Estimates, from a fitted model

Table. ML-estimated enthalpy of formation ΔH_f [eV/atom].
EuO5: -1.44
Cu1.87Ni0.13O: -0.63
SiH1.44I0.06: 0.03
VHS2: -0.81
ZnH4SO6 (C2/c): -1.40
Li2Ga3Cl11: -1.58
Tb3Nd2P5: -1.73
Ba2Ti2Si5O16: -3.25
TaCu2: -0.01
Li2HfO3: -3.09
NaFCuO: -1.79
BaNa2I3: -1.64
InTe0.03S0.97: -0.68
NaK2AlCO5: -2.37
Cs6Hf3Te2MoCl30: -1.68
CsYbF4: -3.87
CrMn2Ge2: -0.17
Tm4SbS2: -1.63
Co7Te10: -0.20
Li6Mo2O20Se3Zr: -1.91
Cs3Sc2Ga3F18: -3.42
Nd5Ho3O12: -3.79
CuPb3 (I-42m): 0.06
PdY: -0.86